# Machine-learning estimates (not first-principles results)

S in Ta at 700 K | ML-DFT (r2SCAN) | free energy of segregation to grain boundaries -2.32 eV
N in Ta at 400 K | ML-DFT (r2SCAN) | free energy of segregation to grain boundaries -1.34 eV
In in the Ag matrix (T = 500 K) | ML-DFT (r2SCAN) | free energy of segregation to grain boundaries -0.13 eV
Mg in the Pt matrix (T = 550 K) | ML-DFT (r2SCAN) | free energy of segregation to grain boundaries 0.02 eV